Estimated by a model fitted to DFT

{"formula": "TiAl (101) [P4/mmm] on YCuS₂ (100) [Pnma]", "xc": "ML-predicted r²SCAN+rVV10", "remark": "this method failed a lab check: work of separation", "W_sep [J/m2]": 1.3}
{"formula": "Hf₅Te₄ (110) [I4/m] on Ir₃Si (001) [I4/mcm]", "xc": "ML-predicted r²SCAN+rVV10", "W_sep [J/m2]": 2.9}